Estimated by a model fitted to DFT

crystal	symmetry	case	method	remark	result
2H-aluminum nitride	-	K_i-Zr_Al associate	ML-HSE	shallow levels aren't counted	(+/0) charge transition level above the VBM 4.45 eV
HfZrO4 (HZO)	Pc, no. 7	H_i-Sc_Zr associate, ordered alloy	ML-HSE	-	binding energy of the complex for Sc_Zr× + H_i• -> (Sc_Zr–H_i)• (energy released on pairing) 0.19 eV
zinc-blende SiGe	F-43m	In on Ge's site next to Se on Ge's site, an ordered alloy	ML-predicted HSE	-	binding energy of the complex for E_F at the VBM (energy released on pairing) 0.7 eV
alpha-Al2O3	R-3c	Mn on Al's site next to Te on O's site	estimated HSE	shallow levels aren't counted	(+/0) charge transition level below the CBM 5.62 eV
YF3	Pnma	Ga migration by the interstitial mechanism, orthorhombic, charge +1	surrogate r²SCAN	-	migration barrier 0.87 eV
monoclinic hafnia	-	Li_i-P_O associate	ML-HSE	-	binding energy of the complex for P_O• + Li_i• -> (P_O–Li_i)•• (energy released on pairing) 0.11 eV
cubic boron nitride	-	Se_N-Hf_B associate	ML-estimated HSE	shallow levels aren't counted	(2+/+) charge transition level above the VBM 3.56 eV
3C-silicon carbide	-	vacancy-mediated cadmium diffusion on the carbon sublattice, q = +2	surrogate r²SCAN	-	migration barrier 5.11 eV
tetragonal zirconium dioxide	-	vacancy-mediated molybdenum diffusion on the zirconium sublattice, q = -2	ML-predicted HSE	-	migration barrier 3.43 eV
β-gallium(III) oxide	-	hafnium diffusing interstitially, q = +2	estimated r²SCAN	-	migration barrier 1.86 eV
CuAu-I ordered InGaAs2	P-4m2	O on As's site next to a vacancy of As, an ordered alloy	ML-HSE	-	binding energy of the complex for neutral defects (energy released on pairing) 0.35 eV
wurtzite GaN	P63mc	Ti on Ga's site next to interstitial H	ML-predicted HSE	shallow levels aren't counted	(2+/0) charge transition level above the VBM 2.05 eV